| crystal | symmetry | case | method | remark | result |
|---|---|---|---|---|---|
| InGaAs (In fraction 0.25)/AlAsSb (Sb fraction 0.375) heterostructure, (001) orientation, at the in-plane lattice constant of InP | - | - | ML-HSE06+SOC | this method failed a lab check | conduction band step from In<sub>0.25</sub>Ga<sub>0.75</sub>As to AlAs<sub>0.625</sub>Sb<sub>0.375</sub> 0.74 eV |
| monoclinic HfO<sub>5</sub>Te | No. 15 | - | ML-r²SCAN+rVV10 | - | bulk modulus 201 GPa |
| HfNi2Si2 on Si(001), with segregated Ti | - | - | ML-r²SCAN with HSE06 band edges | this method failed a lab check | n-type SBH 0.48 eV |
| As4GeS7 | P-3m1 | (10-12) surface | ML-r²SCAN+rVV10 | - | surface energy γ 0.29 J/m2 |
| trirutile magnesium tantalate | - | vanadium on the tantalum site | ML-DD-RSH-CAM | further charges may be stable | (+1/0) donor level above the valence band 0.88 eV |
| tetragonal Ca<sub>3</sub>Ga<sub>12</sub>Ir<sub>3</sub>Pt<sub>2</sub>Ra<sub>4</sub> | No. 123 | - | ML-r2SCAN | - | free-carrier plasma frequency 2.50 eV |
| Ca<sub>0.5</sub>Pb<sub>0.5</sub>SnO<sub>3</sub>/NaTaO<sub>3</sub> heterostructure, (001) orientation, at the in-plane lattice constant of Ca<sub>0.5</sub>Pb<sub>0.5</sub>Sn<sub>0.5</sub>Ti<sub>0.5</sub>O<sub>3</sub> | - | - | an ML model of a dielectric-dependent hybrid+SOC | this method failed a lab check | conduction band step from Ca<sub>0.5</sub>Pb<sub>0.5</sub>SnO<sub>3</sub> to NaTaO<sub>3</sub> -0.23 eV |
| tetragonal AgHLiO<sub>4</sub>V | No. 132 | - | an ML model of an optimally tuned hybrid with spin-orbit coupling | - | estimated band-gap energy 4.45 eV |
| AgGaS<sub>2</sub>(110)/TiO<sub>2</sub>(110) (P4<sub>2</sub>/mnm) heterointerface | - | - | ML-r²SCAN+rVV10 with HSE06 band edges | - | valence band step from TiO<sub>2</sub> to AgGaS<sub>2</sub> 2.07 eV |
| Mg2Co2In | P4/mbm | - | ML-r2SCAN | - | shear modulus of elasticity 43.8 GPa |
| SiGe (Ge fraction 0.4375)/Al<sub>0.375</sub>Ga<sub>0.625</sub>As<sub>0.8125</sub>Sb<sub>0.1875</sub> heterostructure, (110) orientation, at the in-plane lattice constant of Ge | - | - | ML-HSE06+SOC | this method failed a lab check | conduction band step from Si<sub>0.5625</sub>Ge<sub>0.4375</sub> to Al<sub>0.375</sub>Ga<sub>0.625</sub>As<sub>0.8125</sub>Sb<sub>0.1875</sub> 0.38 eV |
| Y(0001)/1L-arsenene contact | - | - | ML-r²SCAN+rVV10 | - | unrelaxed work of separation W<sub>sep</sub> 4.03 J/m2 |
| PtN2O7 | P-1 | - | ML-r²SCAN+rVV10 | - | formation energy -0.32 eV/atom |
| TlHgKBr6 | P312 | - | ML-r²SCAN+rVV10 | - | electron band mass 0.62 m₀ |
| P6/mmm VB2(10-12) on Pm-3m KTaO3(110) | - | - | ML-r²SCAN+rVV10 | this method failed a lab check | separation work 1.86 J/m2 |
| (103) tetragonal AgCa<sub>2</sub>Pd surface | No. 123 | - | ML-r2SCAN | - | OOH adsorption energy using the regularized-restored SCAN (r²SCAN) functional 1.39 eV |